{"compound": "orthorhombic Ir4In15Ca10N6", "space_group": "Amm2", "method": "ML-r2SCAN meta-GGA", "atomic volume [Å3/atom]": 20.9}
{"compound": "orthorhombic YRbO2", "space_group": "C2221", "method": "ML-r²SCANh", "atomic volume [Å3/atom]": 18.1}
{"compound": "monoclinic ordered Cd0.5Zn0.5Te0.25Se0.75", "space_group": "C2", "method": "ML-r²SCAN+rVV10", "atomic volume [Å3/atom]": 26.7}
{"compound": "tetragonal Mo2In6NbZr4Tm2", "space_group": "I-42m", "method": "ML-GGA-PBEsol", "atomic volume [Å3/atom]": 21.4}
{"compound": "orthorhombic GeO7N2", "space_group": "Fdd2", "method": "ML-r²SCAN+U+rVV10", "atomic volume [Å3/atom]": 13.5}
{"compound": "tetragonal Mn2PuSi2", "space_group": "I4/mmm", "method": "ML-r2SCAN meta-GGA", "atomic volume [Å3/atom]": 16.7}
{"compound": "HgZnS2", "space_group": "Cm", "method": "ML-r²SCAN+rVV10", "atomic volume [Å3/atom]": 22.2}
{"compound": "rhombohedral Mo4Sn2Ca9O24", "space_group": "R-3c", "method": "ML-r²SCAN+U", "atomic volume [Å3/atom]": 12.6}